Surrogate-model predictions

* Be(10-11)/Mg3Sb2(01-11) interface: ML-estimated r2SCAN+rVV10 (remark: this method failed a lab check: work of separation) work of separation W_sep 1.1 J/m²
* ZnV2O6(201)/SrO2(001) interface: ML-estimated r2SCAN+rVV10 work of separation W_sep 0.46 J/m²
* DyH2(111)/LaCuO2(01-12) interface: ML-estimated r2SCAN+rVV10 (remark: this method failed a lab check: work of separation) work of separation W_sep 1.37 J/m²
* R-3m Bi4Te3(10-14) on Fm-3m Na2S(111): ML-estimated r2SCAN+rVV10 work of separation W_sep 0.3 J/m²
* ScGe(010)/Si(100) interface: ML-estimated r2SCAN+rVV10 (remark: this method failed a lab check: work of separation) work of separation W_sep 2.48 J/m²
* R-3m B6As(0001) on Fm-3m ZrO2(111): ML-estimated r2SCAN+rVV10 work of separation W_sep 2.4 J/m²
* Hf2Ge(211)/Dy(10-11) interface: ML-estimated r2SCAN+rVV10 work of separation W_sep 2.61 J/m²
* Fddd Ag2SeO4(001) on 6H SiC(0001)B: ML-estimated r2SCAN+rVV10 work of separation W_sep 3.66 J/m²
* P213 PtAl(110) on Fm-3m LaS(100): ML-estimated r2SCAN+rVV10 work of separation W_sep 2.03 J/m²
* Ga2Te5(100)/RbDyS2(0001) interface: ML-estimated r2SCAN+rVV10 work of separation W_sep 0.32 J/m²
* V3B2(100)/rhombohedral BaTiO3(11-20) interface: ML-estimated r2SCAN+rVV10 (remark: this method failed a lab check: work of separation) work of separation W_sep 3.01 J/m²
* TaB2(10-11)/Pt2Si(112) interface: ML-estimated r2SCAN+rVV10 work of separation W_sep 2.71 J/m²
* P63/mmc Ru(10-10) on Immm Li2PdO2(011): ML-estimated r2SCAN+rVV10 (remark: this method failed a lab check: work of separation) work of separation W_sep 1.49 J/m²
* IrSb3(110)/MgSe2(110) interface: ML-estimated r2SCAN+rVV10 work of separation W_sep 1.35 J/m²
* Bi(0001) coating on ZnF2(100): ML-estimated r2SCAN+rVV10 (remark: this method has passed no lab check, and failed one on pairs that react) work of separation W_sep 0.28 J/m²
* Sc(0001) coating on polar orthorhombic hafnia-structured HfO2(210): ML-estimated r2SCAN+rVV10 (remark: this method failed a lab check: a work of adhesion's change between two substrates) work of separation W_sep 2.17 J/m²
* ScSb(100)/Cu(111) interface: ML-estimated r2SCAN+rVV10 work of separation W_sep 1.88 J/m²
* LaB6(111)/NbIr(100) interface: ML-estimated r2SCAN+rVV10 work of separation W_sep 3.15 J/m²
* tetragonal MoO2(101)/Ru(0001) interface: ML-estimated r2SCAN+rVV10 work of separation W_sep 3.04 J/m²
* W(110) coating on CaMoO4(001): ML-estimated r2SCAN+rVV10 (remark: this method failed a lab check: a work of adhesion's change between two substrates) work of separation W_sep 1.63 J/m²
* Nb4AlC3(0001)/Cr3C(001) interface: ML-estimated r2SCAN+rVV10 work of separation W_sep 5.39 J/m²
* Nb3Au(100)/ferroelectric orthorhombic HfO2(100) interface: ML-estimated r2SCAN+rVV10 (remark: this method failed a lab check: work of separation) work of separation W_sep 2.51 J/m²
* Cu3TaSe4(100)/Si3Ge(110) [diamond structure (100)] interface: ML-estimated r2SCAN+rVV10 work of separation W_sep 1.04 J/m²
* P63/mmc NiAs(10-11) on Fm-3m Ag(100): ML-estimated r2SCAN+rVV10 work of separation W_sep 1.98 J/m²